| crystal | symmetry | functional | Abbe number |
|---|---|---|---|
| Ac$_2$TeS$_2$ | P$\bar{3}$m1, No. 164 | ML-r2SCAN+rVV10 shifted to the HSE06 gap | 13.1 |
| TlV$_4$Cu$_3$Sn$_2$O$_{16}$ | P$\bar{3}$, No. 147 | ML-r2SCAN shifted to the HSE06 gap | 7.6 |
| Sn$_3$(SeO$_3$)$_2$Br$_2$ | C2/c, No. 15 | ML-r2SCAN shifted to the HSE06 gap | 15.8 |
| Rb$_2$SbCl$_5$ | P31c, No. 159 | ML-r2SCAN+rVV10 shifted to the HSE06 gap | 19.5 |
| PbNiP$_2$O$_7$ | P2$_1$/c, No. 14 | ML-r2SCAN shifted to the HSE06 gap | 52.1 |
| C$_{12}$Br$_{10}$MgN$_2$O$_8$ | P2/c, No. 13 | ML-r2SCAN+rVV10 shifted to the HSE06 gap | 18.3 |
| Sc$_2$MoO$_6$ | P4$_2$/mnm, No. 136 | ML-r2SCAN shifted to the HSE06 gap | 14.4 |
| NaLiAmH$_{10}$N$_5$ | P$\bar{1}$, No. 2 | ML-r2SCAN shifted to the HSE06 gap | 18.0 |
| CsNaSnF$_6$ | Pbcn, No. 60 | ML-r2SCAN shifted to the HSE06 gap | 90 |
| AlAsS$_4$ | I4$_1$md, No. 109 | ML-r2SCAN shifted to the HSE06 gap | 9.7 |
| Rb$_2$AgYI$_6$ | Fm$\bar{3}$m, No. 225 | ML-r2SCAN+rVV10 shifted to the HSE06 gap | 17.0 |
| KAl(SO4)2 | P-3 | ML-r2SCAN shifted to the HSE06 gap | 91 |
| Rb2NaCsBr4 | P2/m | ML-r2SCAN+rVV10 shifted to the HSE06 gap | 37.4 |
| RaEu$_2$WO$_7$ | P2$_1$/c, No. 14 | ML-r2SCAN shifted to the HSE06 gap | 17.9 |
| La$_5$As$_4$O$_{12}$Cl$_3$ | P2/c, No. 13 | ML-r2SCAN shifted to the HSE06 gap | 33.1 |
| NaUMnN$_2$ClO$_5$ | P1, No. 1 | ML-r2SCAN+rVV10 shifted to the HSE06 gap | 13.3 |
| ordered SrZn$_{0.5}$Mg$_{0.5}$OS | P3m1, No. 156 | ML-r2SCAN shifted to the HSE06 gap | 23.3 |
| Li4Re3TcS16 | P-1 | ML-r2SCAN shifted to the HSE06 gap | 5.78 |
| SeOCl$_2$ | P2$_1$/c, No. 14 | ML-r2SCAN+rVV10 shifted to the HSE06 gap | 20.5 |
| Sb$_2$CoTiO$_6$ | P2$_1$/c, No. 14 | ML-r2SCAN+U shifted to the HSE06 gap | 14.1 |
| O$_9$H$_6$N$_6$ | P$\bar{1}$, No. 2 | ML-r2SCAN+rVV10 shifted to the HSE06 gap | 22.4 |
| B$_{17}$H$_{19}$IN$_2$O | P$\bar{1}$, No. 2 | ML-r2SCAN+rVV10 shifted to the HSE06 gap | 29.2 |
| Pb$_2$(RbO$_3$)Br | P321, No. 150 | ML-r2SCAN shifted to the HSE06 gap + spin-orbit coupling | 9.8 |
| UO$_2$Cl | Cmcm, No. 63 | ML-r2SCAN shifted to the HSE06 gap | 22.5 |
| Rb3LaAc2O6 | C2/m | ML-r2SCAN shifted to the HSE06 gap | 35.8 |
| KAgNiF$_6$ | F$\bar{4}$3m, No. 216 | ML-r2SCAN+U shifted to the HSE06 gap | 4.30 |
| CaBi$_2$O$_4$ | Fdd2, No. 43 | ML-r2SCAN shifted to the HSE06 gap | 11.1 |
| LaMg$_2$GaO$_5$ | P$\bar{1}$, No. 2 | ML-r2SCAN+rVV10 shifted to the HSE06 gap | 43.2 |
| Y$_4$TiCdH$_3$O$_{11}$ | P1, No. 1 | ML-r2SCAN+U shifted to the HSE06 gap | 29.4 |
| Be$_2$F$_3$Cl | Cm, No. 8 | ML-r2SCAN+rVV10 shifted to the HSE06 gap | 82 |
| RbInZrF$_6$ | P$\bar{3}$1c, No. 163 | ML-r2SCAN shifted to the HSE06 gap | 24.8 |
| Y$_2$MgNiO$_6$ | I$\bar{4}$, No. 82 | ML-r2SCAN+U shifted to the HSE06 gap | 8.2 |